Surrogate-model predictions

{"formula": "tetragonal PaAs2(001)/cubic YRh2(100) interface", "xc": "ML-r2SCAN+rVV10", "work of separation [J m-2]": 2.69}
{"formula": "hexagonal MnSb(10-10)/orthorhombic InGaN2(100) [wurtzite (11-20)] interface", "xc": "ML-r2SCAN+rVV10", "remark": "this method failed a lab check: work of separation", "work of separation [J m-2]": 1.49}
{"formula": "cubic La2Hf2O7(110)/cubic LuNiSb(110) interface", "xc": "ML-r2SCAN+rVV10", "work of separation [J m-2]": 1}
{"formula": "cubic ZrRu(110)/orthorhombic BaSi2O5(100) interface", "xc": "ML-r2SCAN+rVV10", "remark": "this method failed a lab check: work of separation", "work of separation [J m-2]": 1.05}
{"formula": "NiSi(011) with a Tl(0001) overlayer", "xc": "ML-r2SCAN+rVV10", "remark": "this method has passed no lab check, and failed one on pairs that react", "work of separation [J m-2]": 1.43}
{"formula": "cubic MgAu(110)/cubic La2Hf2O7(110) interface", "xc": "ML-r2SCAN+rVV10", "remark": "this method failed a lab check: work of separation", "work of separation [J m-2]": 0.87}
{"formula": "cubic YZn(100)/tetragonal SrNb4O6(001) interface", "xc": "ML-r2SCAN+rVV10", "work of separation [J m-2]": 2.14}
{"formula": "cubic TmTl(100)/monoclinic ScNbO4(110) interface", "xc": "ML-r2SCAN+rVV10", "remark": "this method failed a lab check: work of separation", "work of separation [J m-2]": 2.3}
{"formula": "Au(001) on MgB2(10−11) (aluminium diboride structure)", "xc": "ML-r2SCAN+rVV10", "remark": "this method has passed no lab check, and failed one on pairs that react", "work of separation [J m-2]": 2.53}
{"formula": "orthorhombic ZrSi2(010)/orthorhombic Ni2Si(001) interface", "xc": "ML-r2SCAN+rVV10", "work of separation [J m-2]": 4.2}
{"formula": "Ta(110) on W-ended WC(0001) (tungsten carbide structure)", "xc": "ML-r2SCAN+rVV10", "remark": "this method has passed no lab check, and failed one on pairs that react", "work of separation [J m-2]": 5.59}
{"formula": "cubic LaSe(100)/tetragonal RuO2(100) interface", "xc": "ML-r2SCAN+rVV10", "work of separation [J m-2]": 3.24}
{"formula": "SiO2(100) (P41212)/rhombohedral AlF3(11-20) interface", "xc": "ML-r2SCAN+rVV10", "work of separation [J m-2]": 2.04}
{"formula": "cubic PrH2(110)/tetragonal Ag2ZnSnS4(001) interface", "xc": "ML-r2SCAN+rVV10", "remark": "this method failed a lab check: work of separation", "work of separation [J m-2]": 1.47}
{"formula": "tetragonal HfH2(101)/hexagonal TaS2(0001) interface", "xc": "ML-r2SCAN+rVV10", "work of separation [J m-2]": 2.42}
{"formula": "cubic LuRh2(100)/tetragonal Nb5Si3(100) interface", "xc": "ML-r2SCAN+rVV10", "work of separation [J m-2]": 4.33}
{"formula": "hexagonal TaGe2(10-10)/hexagonal BN(0001) interface", "xc": "ML-r2SCAN+rVV10", "remark": "this method failed a lab check: work of separation", "work of separation [J m-2]": 0.66}
{"formula": "P-6m2 ZrTe(10-10) on Cm InGa3N4(010) [wurtzite (11-20)]", "xc": "ML-r2SCAN+rVV10", "remark": "this method failed a lab check: work of separation", "work of separation [J m-2]": 0.9}
{"formula": "orthorhombic MgB4(001)/tetragonal Si3Ge(110) [diamond structure (100)] interface", "xc": "ML-r2SCAN+rVV10", "work of separation [J m-2]": 2.44}
{"formula": "tetragonal Ni3P(100)/monoclinic Li3TaO4(001) interface", "xc": "ML-r2SCAN+rVV10", "remark": "this method failed a lab check: work of separation", "work of separation [J m-2]": 1.33}
{"formula": "C2/c SrSiO3(11-1) on Pnma YAlO3(001)", "xc": "ML-r2SCAN+rVV10", "work of separation [J m-2]": 0.86}
{"formula": "tetragonal SrGa4(103)/cubic ThGe(100) interface", "xc": "ML-r2SCAN+rVV10", "work of separation [J m-2]": 1.5}
{"formula": "cubic Al(111)/monoclinic SnNb2O6(100) interface", "xc": "ML-r2SCAN+rVV10", "remark": "this method failed a lab check: work of separation", "work of separation [J m-2]": 0.53}
{"formula": "hexagonal WS2(0001)/trigonal B2O3(01-11) interface", "xc": "ML-r2SCAN+rVV10", "work of separation [J m-2]": 0.23}
{"formula": "orthorhombic YCuS2(001)/orthorhombic K2PtS2(011) interface", "xc": "ML-r2SCAN+rVV10", "work of separation [J m-2]": 0.62}
{"formula": "monoclinic NbAs2(20-1)/monoclinic Ga2O3(100) interface", "xc": "ML-r2SCAN+rVV10", "remark": "this method failed a lab check: work of separation", "work of separation [J m-2]": 0.41}
{"formula": "cubic Ni(100)/tetragonal V3B2(201) interface", "xc": "ML-r2SCAN+rVV10", "work of separation [J m-2]": 5.09}
{"formula": "cubic Ta(110)/tetragonal TiAl(101) interface", "xc": "ML-r2SCAN+rVV10", "work of separation [J m-2]": 4.21}
{"formula": "cubic Co2FeAl(110)/tetragonal GeO2(100) interface", "xc": "ML-r2SCAN+rVV10", "remark": "this method failed a lab check: work of separation", "work of separation [J m-2]": 1.45}
{"formula": "P42/nmc Nb4O5(201) on Fm-3m Ag(111)", "xc": "ML-r2SCAN+rVV10", "work of separation [J m-2]": 1.34}
{"formula": "tetragonal Nb4O5(201)/orthorhombic CuTe(001) interface", "xc": "ML-r2SCAN+rVV10", "work of separation [J m-2]": 0.86}
{"formula": "P-6m2 NbN(10-12) on F-43m InAs(110)", "xc": "ML-r2SCAN+rVV10", "remark": "this method failed a lab check: work of separation", "work of separation [J m-2]": 2.52}